Estimated by a model fitted to DFT

TiAl(101) on W2C(101) (ζ-Fe2N structure) | ML-r2SCAN+rVV10 (remark: this method has passed no lab check, and failed one on pairs that react) | work of separation: 4.41 J/m²
cubic Ir (100)/orthorhombic Cr₃C (011) | ML-r2SCAN+rVV10 | work of separation: 6.02 J/m²